Predictions of a model fitted to DFT for known or invented materials (not calculations):

We ran ML-r2SCAN on a (112) slab of CaMg5Cu2 (Immm, #71) and found that its adsorption energy of OH by r2SCAN is -1.93 eV.
When a (110) slab of Sb7AsP16 (Fm-3m, #225) is calculated with ML-BEEF-vdW, on RPBE's structures, the adsorption energy of H by BEEF-vdW is -0.09 eV.
We ran ML-r2SCAN on the (10-12) surface of NaNi2Sb3 (P63/mmc) and found that its adsorption energy of F by r2SCAN is -0.82 eV.
We ran ML-RPBE on the (001) surface of Ir4GaGe3 (Pm) and found that its adsorption energy of H by RPBE is -0.57 eV.
We ran ML-RPBE on the (310) surface of FeIr4 (I4/m) and found that its adsorption energy of OH by RPBE is 0.27 eV.
When a (100) slab of CuRhS4 (P2_1/c, #14) is calculated with ML-r2SCAN, the adsorption energy of H by r2SCAN is -0.18 eV.
When a (10-10) slab of SrIn2As2 (P6_3/mmc, #194) is calculated with an ML model of the study of adsorption in HSE06+D4 (starting from r2SCAN's structures), the adsorption energy of O by HSE06+D4 is 0.37 eV.
When a (0001) slab of ZrNbZn6 (P-6m2, #187) is calculated with ML-RPBE, the adsorption energy of CO by RPBE is -1.57 eV.